Predictions of a model fitted to DFT for known or invented materials (not calculations).

We ran ML-DFT (r2SCAN) on the (214) surface of BaMn2OSe2 (P4/mmm) and found that its valence band maximum below the vacuum level is 4.1 eV. We ran ML-DFT (r2SCAN) on the (1 0 0) facet of silicon disulfide (No. 217) and found that its valence band maximum below the vacuum level is 6.5 eV. We ran ML-DFT (r2SCAN) on the (2 1 0) facet of Ba24Ge5MoO36 (No. 147) and found that its valence band maximum below the vacuum level is 1.9 eV. When the (01-1) surface of RbMnAs2O7 (P-1) is calculated with ML-DFT (r2SCAN), the valence band maximum below the vacuum level is 6.2 eV.